Machine-learning estimates, not calculations

estimated HSE06 run on α-Al2O3, C_Al-Cu_i complex finished: energy gain upon C_Al(-3) + Cu_i(-1) → C_Al–Cu_i(-4) = 4.17 eV
ML-HSE06 run on α-quartz SiO2 (space group P3221), As on Si's site next to Ga on O's site finished: binding energy (positive if they attract) (between neutral defects) = 4.09 eV
ML-HSE06 run on periclase (MgO), first-neighbour pair formed by the Ni interstitial and a single Ca atom replacing Mg (remark: shallow levels aren't counted) finished: ε(+1/0) referenced to the valence band edge = 4.05 eV
ML-estimated HSE06 run on 2H-AlN, Ni on Al's site next to Sn on Al's site (remark: shallow levels aren't counted) finished: +1/0 thermodynamic level below the CBM = 4.69 eV